Estimates, from a fitted model

For each compound: ML-estimated elastic constant C11 [GPa]; ML-estimated Young's modulus [GPa]; ML-estimated volume per atom [Å^3]; ML-estimated linear thermal expansion coefficient [10⁻⁶ K⁻¹]
Ta-W compound Ta0.8W0.2 308, 220, 17.56, 6.4
Co2Mg3Ge3O12 265, 209, 10.14, 7.5
tungsten iron iodide (WFeI6) 23.5, 21.3, 35.2, 24
cadmium antimonide (Cd3Sb7) 42.0, 42.2, 31.0, 9
Se5Si3 20.3, 24.1, 27.2, 16
cadmium germanide (Cd2Ge) 90, 66, 22.7, 18
BaH2S2 34.2, 26.3, 21.5, 18
Bi3Fe5MnMgO15 181, 126, 12.06, 7.9